# Learned estimates of DFT results for possibly hypothetical materials

Task: estimate the ML model of a learned potential result for amorphous P28Se52As20.
Answer: mass per unit volume 3.94 g cm⁻³

Task: estimate the ML model of a learned potential result for non-crystalline La<sub>0.66</sub>Si<sub>0.34</sub>O<sub>1.67</sub>.
Answer: mass per unit volume 5.20 g cm⁻³

Task: estimate the ML model of a learned potential result for amorphous Si84Sc11Ti5 oxynitride with 37% N.
Answer: mass per unit volume 2.74 g cm⁻³

Q: What does an ML model of a learned potential give for non-crystalline Te<sub>0.64</sub>Ga<sub>0.27</sub>As<sub>0.09</sub>?
A: The mass per unit volume is 5.25 g cm⁻³.

Task: estimate the ML model of a learned potential result for amorphous Ge23Ga9N68.
Answer: mass per unit volume 3.77 g cm⁻³

Q: What does an ML model of a learned potential give for non-crystalline Ga<sub>0.45</sub>Ge<sub>0.32</sub>Si<sub>0.12</sub>Se<sub>0.11</sub>?
A: The mass per unit volume is 4.68 g cm⁻³.

Task: estimate the ML model of a learned potential result for non-crystalline Te<sub>0.74</sub>As<sub>0.26</sub>.
Answer: mass per unit volume 5.62 g cm⁻³

Q: What does an ML model of a learned potential give for amorphous As17Se54Te29?
A: The mass per unit volume is 4.75 g cm⁻³.

Q: What does an ML model of a learned potential give for non-crystalline silicon lanthanum yttrium oxynitride (La/(Si+La+Y) = 0.19, Y/(Si+La+Y) = 0.09, N/(N+O) = 0.3)?
A: The mass per unit volume is 3.71 g cm⁻³.

Task: estimate the ML model of a learned potential result for non-crystalline gallium yttrium oxynitride (Y/(Ga+Y) = 0.23, N/(N+O) = 0.23).
Answer: mass per unit volume 4.59 g cm⁻³

Q: What does an ML model of a learned potential give for amorphous Y51Si49 oxynitride with 11% N?
A: The mass per unit volume is 3.99 g cm⁻³.

Task: estimate the ML model of a learned potential result for amorphous Si48Ti29Ru23 oxynitride with 37% N.
Answer: mass per unit volume 3.68 g cm⁻³